compound & space group & functional & ρ [g/cm3] \\
\hline
ScInNiPd3 & C2 & ML-r²SCAN & 9.5 \\
Hf3Mg12Zr3V12Zn10 & C2/m & ML-r²SCAN & 5.65 \\
GeW2O8 & P213 & ML-r²SCAN & 5.50 \\
TaIn6Fe5 & Cmmm & ML-r²SCAN & 9.2 \\
SrCdY2F8 & P21/c & ML-HSE & 4.83 \\
NaNbTe2 & R-3m & ML-r²SCAN & 5.90 \\
Ca4In13Bi11Rh12 & P3m1 & ML-r²SCAN+rVV10 & 9.5 \\
Ho3AsO3 & C2/m & ML-r²SCAN & 8.61 \\
Pd2Fe2CuSb2 & R3m & ML-r²SCAN & 9.1 \\
K2Rb4U3Ge6 & P4/mmm & ML-r²SCAN & 4.94 \\
La15Y5Zn9In3Ir4 & R3m & ML-r²SCAN & 7.19 \\
Sb7N2 & Pmmn & ML-r²SCAN & 5.96 \\